Estimated by a model fitted to DFT

1. 3C-silicon carbide, boron-on-carbon substitution paired with the vanadium interstitial: ML-estimated HSE pair binding energy for $\mathrm{B_{C}}^{0}$ + $\mathrm{vanadium_{i}}^{+2}$ -> ($\mathrm{B_{C}}$-$\mathrm{vanadium_{i}}$)$^{+2}$ (energy released on pairing) 2.39 eV
2. crystalline InGaZnO4, with Ga and Zn ordered in rows, complex of a single Co interstitial and a single F atom replacing O at nearest-neighbour separation: estimated HSE06 binding energy associated with F_O(+1) + Co_i(+1) → F_O–Co_i(+2) -0.25 eV
3. rutile SnO2, substitutional Al on the Sn site with one Na atom in place of a host Sn atom as its nearest neighbour: ML-estimated HSE06 energy released by the reaction Al_Sn(0) + Na_Sn(-1) → Al_Sn–Na_Sn(-1) 1.19 eV
4. α-GaN, Se on the N site beside C on the Ga site: ML-estimated HSE06 association energy for C_Ga(+1) + Se_N(+1) + 2 e⁻ → C_Ga–Se_N(0) 1.29 eV
5. SiGe, ordered as zinc blende (the real alloy is random), substitutional Cu on the Si sublattice paired with Ga at a Si site: ML-HSE06 energy released by the reaction Cu_Si(0) + Ga_Si(-1) → Cu_Si–Ga_Si(-1) 0.03 eV
6. monoclinic Ga2O3, single P atom replacing O paired with an extra Ga atom between lattice sites at nearest-neighbour distance: ML-predicted HSE06 defect-pair binding energy for P_O(+1) + Ga_i(+3) → P_O–Ga_i(+4) -0.31 eV
7. cubic BAs, Ag replacing a B atom next to Mg replacing a B atom: ML-estimated HSE06 binding energy of the complex formed via Ag_B(-2) + Mg_B(-1) → Ag_B–Mg_B(-3) -0.68 eV
8. corundum (Al2O3), As on Al's site next to F on O's site: surrogate HSE06 binding energy of the complex formed via As_Al(0) + F_O(+1) → As_Al–F_O(+1) 0.6 eV
9. monoclinic ZrO2, Ga on the Zr sublattice adjacent to Si substituting for O: ML-predicted HSE06 binding energy (positive if they attract) (Ga_Zr(-1) + Si_O(+4) → Ga_Zr–Si_O(+3)) 3.08 eV
10. monoclinic HfO2, complex of the Mn interstitial and Ba at a site normally held by Hf at nearest-neighbour separation: ML-HSE06 binding energy when E_F lies at the conduction band's bottom -0.11 eV
11. wurtzite AlN, nearest-neighbor pair of a Ti_Al substitution and phosphorus at a nitrogen site: ML-HSE06 pair binding energy (P_N(+1) + Ti_Al(+1) → P_N–Ti_Al(+2)) -0.34 eV
12. B4 ZnO, nearest-neighbour pair of Ca on the Zn sublattice and N at a site normally held by O: estimated HSE06 association energy for Ca_Zn(0) + N_O(+3) + h⁺ → Ca_Zn–N_O(+4) 0.17 eV
13. anatase TiO2, Nb_Ti-Sb_Ti pair: ML-predicted HSE06 binding energy for Nb_Ti(+1) + Sb_Ti(+1) → Nb_Ti–Sb_Ti(+2) -0.09 eV
14. germanium, complex of an extra, interstitial Cu atom and a Li atom at an interstitial site: surrogate HSE06 energy lowering upon pairing, Cu_i(+1) + Li_i(+1) + 2 e⁻ → Cu_i–Li_i(0) 0.08 eV
15. α-quartz SiO2, Hf on Si's site next to Re on Si's site: surrogate HSE06 binding energy (positive if they attract) (between neutral defects) 0.34 eV
16. In0.5Ga0.5As, with In and Ga in alternate (001) planes (the real alloy is mostly random), Al_In-C_In pair: surrogate HSE06 binding energy (Fermi level at the valence band's top) -0.05 eV
17. ceria (CeO2) (Fm-3m), complex of a Si_O substitution and a Ta atom occupying a Ce site: ML-HSE06 binding energy (positive if they attract) (between neutral defects) 2.01 eV
18. rock-salt MgO, Cl_O substitutional defect as a nearest neighbour of a single Ga atom replacing Mg: ML-predicted HSE06 binding energy (positive if they attract) (between neutral defects) 2.12 eV
19. diamond cubic Si, substitutional As on the Si sublattice paired with a Cr_i interstitial: ML-estimated HSE06 binding energy (positive if they attract) (between neutral defects) 0.16 eV
20. h-BN, Cd on B's site next to I on N's site: ML-predicted HSE06 association energy for Cd_B(-1) + I_N(+2) → Cd_B–I_N(+1) 3.11 eV
21. fluorite CaF2, interstitial Co atom as a nearest neighbour of Ag on the Ca sublattice: ML-estimated HSE06 pair binding energy for a Fermi level at mid-gap 1 eV
22. bixbyite In2O3, Be substituting for In in the first coordination shell of a single Hf atom replacing In: ML-predicted HSE06 charge-neutral pair binding energy 1.99 eV
23. 2H-WSe2, Li_W substitution next to Ta replacing a W atom: estimated HSE06 reaction energy gain for Li_W(0) + Ta_W(-1) → Li_W–Ta_W(-1) 0.35 eV
24. bixbyite Sc2O3, N-on-O substitution paired with Hf occupying one Sc site at nearest-neighbour distance: estimated HSE06 neutral-state association energy 3.7 eV
25. beta-Si3N4 (P63/m), nearest-neighbor pair of a V_Si vacancy and a B atom occupying a Si site: ML-estimated HSE06 binding energy (attraction positive) for B_Si(0) + v_Si(0) + h⁺ → B_Si–v_Si(+1) 1.69 eV
26. Si2N2O (Cmc21), S on the N sublattice with the Ti_Si substitutional defect as its nearest neighbour: ML-predicted HSE06 association energy for S_N(+1) + Ti_Si(0) → S_N–Ti_Si(+1) 0.26 eV
27. zinc-blende GaP (F-43m), Y-on-Ga substitution directly beside one Co atom in an interstitial position: ML-HSE06 binding energy (positive if they attract) (Fermi level at mid-gap) 0.22 eV
28. zircon, ZrSiO4, Ga occupying one Zr site next to Mg on the Si sublattice: ML-HSE06 binding energy associated with Ga_Zr(0) + Mg_Si(+1) → Ga_Zr–Mg_Si(+1) 1.36 eV
29. HfZrO4 (Pc), nearest-neighbour configuration of one Y atom in place of a host Zr atom and a vacancy left by a missing Hf atom, an ordered alloy: ML-HSE06 binding energy in the neutral charge state 0.95 eV
30. diamond, S on C's site next to interstitial Na: estimated HSE06 binding energy of the +3 complex -2.32 eV